Surrogate-model predictions

| Crystal | Theory | Remark | Work of separation W$_{sep}$ [J/m^2] |
|---|---|---|---|
| cubic Ag(110) deposited on tetragonal Pt$_2$Si(112) | ML-predicted r2SCAN+rVV10 | - | 2.55 |
| cubic HoS(100) deposited on rhombohedral La$_4$Ti$_3$O$_{12}$(10$\bar{1}$4) | ML-predicted r2SCAN+rVV10 | this method failed a lab check: work of separation | 1.3 |